GaS monolayer contacted by Co(0001) by ML-r²SCAN+rVV10 → unrelaxed work of separation 0.85 J/m²
ZrS2 monolayer contacted by NiAl(110) by ML-r²SCAN+rVV10 → unrelaxed work of separation 0.89 J/m²
Sb2Te3 monolayer contacted by Pb(100) by ML-r²SCAN+rVV10 → unrelaxed work of separation 0.40 J/m²
monolayer InSe on Os(0001) by ML-r²SCAN+rVV10 → unrelaxed work of separation 2.15 J/m²
MoSi2N4 monolayer contacted by NiTe2 by ML-r²SCAN+rVV10 → unrelaxed work of separation 0.29 J/m²
PdSe2 monolayer contacted by Ru(10-10) by ML-r²SCAN+rVV10 → unrelaxed work of separation 4.60 J/m²
monolayer BiOI on Au(111) by ML-r²SCAN+rVV10 → unrelaxed work of separation 0.43 J/m²
α-In2Se3 monolayer (octahedral In down) contacted by CoSi2(111) by ML-r²SCAN+rVV10 → unrelaxed work of separation 1.21 J/m²
GaSe monolayer contacted by VN(100) by ML-r²SCAN+rVV10 → unrelaxed work of separation 0.44 J/m²
PtS2 monolayer contacted by Hf(0001) by ML-r²SCAN+rVV10 → unrelaxed work of separation 4.92 J/m²
MoTe2 monolayer contacted by Ag(110) by ML-r²SCAN+rVV10 → unrelaxed work of separation 0.80 J/m²
PtSe2 monolayer contacted by Ag(100) by ML-r²SCAN+rVV10 → unrelaxed work of separation 0.91 J/m²
monolayer BiOBr on Ti(0001) by ML-r²SCAN+rVV10 → unrelaxed work of separation 2.52 J/m²
monolayer ZrSe3 on Cu(111) by ML-r²SCAN+rVV10 → unrelaxed work of separation 1.52 J/m²
monolayer phosphorene on Ta2Se by ML-r²SCAN+rVV10 → unrelaxed work of separation 0.35 J/m²
ZrSe3 monolayer contacted by TiSe2 by ML-r²SCAN+rVV10 → unrelaxed work of separation 0.28 J/m²